Predictions of a model fitted to DFT for materials that may not exist.

We ran ML-r²SCAN on Ga3Pd4Ge2Si2 (space group Immm) and found that its lowest bulk plasmon energy is 17 eV.

When AgGa5Ge5InY2 (space group P4mm) is calculated with ML-r²SCAN, the 700–1350 nm absorption cross section per volume of a sphere in water in the small-particle limit is 2.7 μm²/μm³.

When Rh2Sc5SnTi2 (space group Pmmm) is calculated with ML-r²SCAN, the luminous transmittance of a 10 nm thick film is 28 %.

When tristrontium silicate (Sr3SiO5) (space group I4/mcm) is calculated with ML-r2SCAN+rVV10, the magnetization M is 0.00 μB/atom.